1. Mg3Si5 [Fdd2]: ML-r²SCAN phonon-limited resistivity at 300 K 41.0 μΩ cm
2. Ti5O2 (titanium oxide) [C2/c, No. 15]: ML-GGA-PBEsol phonon-limited resistivity at 300 K 95 μΩ cm
3. YTaB4 (yttrium tantalum boride) [P6/mmm, No. 191]: ML-r²SCAN phonon-limited resistivity at 300 K 8.3 μΩ cm
4. Gd2ReC2 (gadolinium rhenium carbide) [Pnma, No. 62]: ML-GGA-PBEsol phonon-limited resistivity at 300 K 62 μΩ cm
5. Ca4Sb8TbTe4Y7 [I4/mmm, No. 139]: ML-r²SCAN phonon-limited resistivity at 300 K 31.9 μΩ cm
6. BaHf3N4 [Pm-3m]: ML-r²SCAN phonon-limited resistivity at 300 K 29.0 μΩ cm
7. Ir3In7 intermetallic [Im-3m, No. 229]: ML-PBEsol with spin–orbit coupling phonon-limited resistivity at 300 K 51 μΩ cm
8. As6C9Cr3Ti15V2 [Cmcm, No. 63]: ML-r²SCAN phonon-limited resistivity at 300 K 86 μΩ cm
9. B8Hf3P [P6/mmm, No. 191]: ML-r²SCAN phonon-limited resistivity at 300 K 11.7 μΩ cm
10. Dy2Ga2Sn intermetallic [P4/mbm, No. 127]: ML-r²SCAN phonon-limited resistivity at 300 K 40.1 μΩ cm
11. Y4Ga4Pd7Pb2 intermetallic [P-62m, No. 189]: ML-PBEsol with spin–orbit coupling phonon-limited resistivity at 300 K 53 μΩ cm
12. PaPt3 intermetallic [P63/mmc, No. 194]: ML-r²SCAN phonon-limited resistivity at 300 K 26.1 μΩ cm
13. Ho3Au8 [R-3m]: ML-r²SCAN phonon-limited resistivity at 300 K 28.2 μΩ cm
14. C2GeNb2Sc [R3m, No. 160]: ML-r²SCAN phonon-limited resistivity at 300 K 30.3 μΩ cm
15. Nb2RuMn3 intermetallic [P63/mmc, No. 194]: ML-r²SCAN phonon-limited resistivity at 300 K 138 μΩ cm
16. GdPd intermetallic [Pm-3m, No. 221]: ML-GGA-PBEsol phonon-limited resistivity at 300 K 15.7 μΩ cm
17. GaAl6Si2 [C2/m]: ML-r²SCAN phonon-limited resistivity at 300 K 6.7 μΩ cm
18. Y3Ga5 intermetallic [Cmcm, No. 63]: ML-r²SCAN phonon-limited resistivity at 300 K 53 μΩ cm
19. MgCu2BiRu2 intermetallic [I-4m2, No. 119]: ML-r²SCAN phonon-limited resistivity at 300 K 33.3 μΩ cm
20. B8Pt11Te2Y2 [I41/amd, No. 141]: ML-r²SCAN phonon-limited resistivity at 300 K 52 μΩ cm
21. RhRu3Sb8 (rhodium ruthenium antimonide) [I-4, No. 82]: ML-r²SCAN phonon-limited resistivity at 300 K 89 μΩ cm
22. MgTi2Se3 (magnesium titanium selenide) [R3, No. 146]: ML-GGA-PBEsol phonon-limited resistivity at 300 K 123 μΩ cm
23. BaMg5Pt2 [P312]: ML-r²SCAN phonon-limited resistivity at 300 K 24.3 μΩ cm
24. V2Os2Ge (vanadium osmium germanide) [I4/mmm, No. 139]: ML-r²SCAN phonon-limited resistivity at 300 K 30.2 μΩ cm